Learned estimates of DFT results for known or invented materials

We ran ML-HSE06 on interstitial V in NaVO3 (space group P21/c) (remark: further charges may be stable) and found that its charge-state transition level (1-/0) referenced to the VBM is 3.93 eV.
When a vanadium-on-Li substitution in Li8N2Te (space group I4_1md, no. 109) is calculated with ML-r2SCAN with HSE06 band edges (remark: further charges may be stable), the charge-state transition level (1-/0) referenced to the VBM is 3.17 eV.
We ran ML-r2SCAN+rVV10 with HSE06 band edges on a C-on-Sb substitution in GaAl2Sb3 (space group Cc, no. 9) (remark: further charges may be stable) and found that its charge-state transition level (1-/0) referenced to the VBM is 0.02 eV.
When Li on Mg's site in Ba2MgSi2O7 (space group P-421m) is calculated with ML-HSE06 (remark: further charges may be stable), the charge-state transition level (1-/0) referenced to the VBM is 0.99 eV.
When a N-on-P substitution in Ga2AsP (space group R3m, no. 160) is calculated with ML-HSE06 (remark: further charges may be stable), the charge-state transition level (1-/0) referenced to the VBM is 1.71 eV.
We ran ML-DD-RSH-CAM on a Ni-on-Sc substitution in BaCuScTe2Se (space group Cmcm, no. 63) (remark: further charges may be stable) and found that its charge-state transition level (1-/0) referenced to the VBM is 0.05 eV.
We ran ML-r2SCAN+rVV10 with HSE06 band edges on a Te-on-Sb substitution in BeAlSbSe (space group R3m, no. 160) (remark: further charges may be stable) and found that its charge-state transition level (1-/0) referenced to the VBM is 1.59 eV.
When a Ni-on-Zr substitution in Zn3ZrS5 (space group Pmma, no. 51) is calculated with ML-r2SCAN with HSE06 band edges (remark: further charges may be stable), the charge-state transition level (1-/0) referenced to the VBM is 0.47 eV.
When Si on V's site in Sr2VN3 (space group C2/c) is calculated with ML-HSE06 (remark: further charges may be stable), the charge-state transition level (1-/0) referenced to the VBM is 0.53 eV.
When a P-site vacancy in SnPTe3 (space group Pc, no. 7) is calculated with ML-HSE06 (remark: further charges may be stable), the charge-state transition level (1-/0) referenced to the VBM is 0.57 eV.
We ran ML-r2SCAN with HSE06 band edges on an O-site vacancy in BaTi2O5 (space group Cmcm, no. 63) (remark: further charges may be stable) and found that its charge-state transition level (1-/0) referenced to the VBM is 3.85 eV.
When a Cu-site vacancy in Cu3SbSe3 (space group Pnma, no. 62) is calculated with ML-HSE06 (remark: further charges may be stable), the charge-state transition level (1-/0) referenced to the VBM is 0.02 eV.
We ran ML-HSE06 on an As-on-Se substitution in AgMn2InSe4 (space group Ccc2, no. 37) (remark: further charges may be stable) and found that its charge-state transition level (1-/0) referenced to the VBM is 0.67 eV.
When P on In's site in InAlP2 (space group P-4m2) is calculated with ML-HSE06 (remark: further charges may be stable), the charge-state transition level (1-/0) referenced to the VBM is 1.95 eV.
We ran ML-r2SCAN with HSE06 band edges on Sb on Se's site in Al2Se3 (space group Cc) (remark: further charges may be stable) and found that its charge-state transition level (1-/0) referenced to the VBM is 1.26 eV.
We ran ML-r2SCAN with HSE06 band edges on a N-on-O substitution in ringwoodite (Mg2SiO4) (remark: further charges may be stable) and found that its charge-state transition level (1-/0) referenced to the VBM is 3.42 eV.
We ran ML-HSE06 on a Mg-on-Sm substitution in BaSm2PtO5 (space group P4/mbm, no. 127) (remark: further charges may be stable; 4f levels left out) and found that its charge-state transition level (1-/0) referenced to the VBM is 0.41 eV.
When Ag vacancy in CaAgP (space group P63/mmc) is calculated with ML-HSE06 (remark: further charges may be stable), the charge-state transition level (1-/0) referenced to the VBM is 0.00 eV.
We ran ML-r2SCAN with HSE06 band edges on a substitutional Sb atom in Ge (space group P6_3/mmc, no. 194) (remark: further charges may be stable) and found that its charge-state transition level (1-/0) referenced to the VBM is 0.63 eV.
We ran ML-r2SCAN with HSE06 band edges on an O-site vacancy in Ba6SrZr(BO3)6 (space group R-3, no. 148) (remark: further charges may be stable) and found that its charge-state transition level (1-/0) referenced to the VBM is 5.36 eV.
When a Eu-on-Y substitution in Sr6Y2Ga4O15 (space group C2, no. 5) is calculated with ML-HSE06 (remark: further charges may be stable), the charge-state transition level (1-/0) referenced to the VBM is 4.27 eV.
When a Cu-on-Cd antisite in Cu2CdSiS4 (space group I-42m, no. 121) is calculated with ML-DD-RSH-CAM (remark: further charges may be stable), the charge-state transition level (1-/0) referenced to the VBM is 1.02 eV.
We ran ML-HSE06 on a Zn-on-Ga substitution in Ga7AlAs8 (space group F-43m, no. 216) (remark: further charges may be stable) and found that its charge-state transition level (1-/0) referenced to the VBM is 0.02 eV.
We ran ML-r2SCAN+rVV10 with HSE06 band edges on a Cl-on-O substitution in SnHPO4 (space group P2_1/c, no. 14) (remark: further charges may be stable) and found that its charge-state transition level (1-/0) referenced to the VBM is 2.50 eV.
When a Br-on-Se substitution in Zn4Se3Te (space group P-43m, no. 215) is calculated with ML-r2SCAN with HSE06 band edges (remark: further charges may be stable), the charge-state transition level (1-/0) referenced to the VBM is 2.28 eV.
When As on Te's site in LiAsTeO6 (space group P-31c) is calculated with ML-r2SCAN with HSE06 band edges (remark: further charges may be stable), the charge-state transition level (1-/0) referenced to the VBM is 1.61 eV.
We ran ML-HSE06 on a Ni-on-Mo substitution in MoSe2 (space group R3m, no. 160) (remark: further charges may be stable) and found that its charge-state transition level (1-/0) referenced to the VBM is 0.56 eV.
When Al on Sn's site in Cu2MgSnSe4 (space group I-4) is calculated with ML-r2SCAN with HSE06 band edges (remark: further charges may be stable), the charge-state transition level (1-/0) referenced to the VBM is 0.03 eV.
We ran ML-HSE06 on Cl vacancy in CsRbGeCl6 (space group F-43m) (remark: further charges may be stable) and found that its charge-state transition level (1-/0) referenced to the VBM is 2.95 eV.
When a Te-site vacancy in MgZnTeS (space group R3m, no. 160) is calculated with ML-r2SCAN+rVV10 with HSE06 band edges (remark: further charges may be stable), the charge-state transition level (1-/0) referenced to the VBM is 1.83 eV.
When an As self-interstitial in SbAs3Te6 (space group P2_1/m, no. 11) is calculated with ML-HSE06 (remark: further charges may be stable), the charge-state transition level (1-/0) referenced to the VBM is 0.54 eV.
We ran ML-r2SCAN with HSE06 band edges on a Sc-on-S antisite in CuScS2 (space group I-42d, no. 122) (remark: further charges may be stable) and found that its charge-state transition level (1-/0) referenced to the VBM is 2.09 eV.